About these data: all values are estimated by a machine-learned model of the named method and are neither calculated nor measured. Some random noise has been added.

In the surrogate HSE06 description of the nearest-neighbour pair of a substitutional Sb atom and one Fe atom in an interstitial position in Si (remark: all defects neutral), the binding energy is 0.6 eV.
With exchange and correlation described by surrogate HSE06, the pair stabilization energy (energy saved by combining two neutral defects into a neutral complex) for Ag at a site normally held by Ge with the Ni interstitial as its nearest neighbour in SiGe is 1.5 eV.
According to surrogate HSE06, the neutral-state binding energy for the nearest-neighbour configuration of Mo on a host lattice site and interstitial Pd in Si equals 2.70 eV.
Result for the first-neighbour pair formed by a vacancy left by a missing Ge atom and the O_Si substitutional defect in SiGe, ordered as zinc blende (the real alloy is random), surrogate HSE06 level, binding energy (cost of moving the two defects far apart, all species neutral): 1.6 eV.
Modelling one Cl atom in an interstitial position attached to a complex of one vacancy and three Ga on adjoining lattice sites in silicon with surrogate HSE06, one finds that the interstitial binding energy (relative to the existing neutral cluster and a distant neutral interstitial, positive if bound) is 5.0 eV.
Estimated attachment energy (one extra neutral interstitial joining a neutral cluster, positive if bound) for germanium containing Fe at an interstitial site attached to a vacant site bordered by three Sb in substitutional positions (surrogate HSE06): 2.6 eV.
Surrogate HSE06 puts the defect-defect binding energy for the 1NN complex of one Zr atom in place of a host Ge atom with Zr substituting for Ge in germanium (remark: all defects neutral) at 2.05 eV.
For the SiV cluster in germanium after capturing one Cu atom in an interstitial position, surrogate HSE06 gives the capture energy (drop in energy on adding one neutral interstitial to the neutral cluster) as 3.6 eV.
Note that the surrogate HSE06 association energy (energy released on pairing, with all species neutral) for a single Mo atom replacing Si and the Br-on-Si substitution on neighbouring sites in silicon is about 2.0 eV.
For the Te3BiV complex in Si (Fd-3m), the total binding energy (neutral cluster relative to all its separate neutral parts, positive if bound) expected from surrogate HSE06 is 10.3 eV.
We consider the Fe interstitial next to a single Ta atom replacing Ge in germanium, for which the surrogate HSE06 neutral-pair binding energy (positive when the pair is more stable than its separate neutral parts) is 2.1 eV.
The total binding energy that surrogate HSE06 assigns to a cluster of one P and two B substituted next to a vacancy in Ge (remark: all defects neutral) is 1.91 eV.
